Estimated by a model fitted to DFT

{"compound": "cubic Rb₂TeCl₆(100) covered by fcc Pb(111)", "method": "ML-r²SCAN+rVV10", "remark": "this method failed a lab check: work of separation", "work of separation [J/m²]": 0.19}